Crystal, Space group, Theory, low-frequency dielectric constant
Ti₅NiSn₂O₁₄, "C222₁, #20", ML-PBEsol+U, 45.9